Estimated by a model fitted to DFT

C on Zr's site next to interstitial Cr in ZrSiO4 in I41/amd was studied in estimated HSE06 hybrid DFT (remark: shallow levels aren't counted), where its (3−/4−) transition level below the conduction band equals 0.39 eV.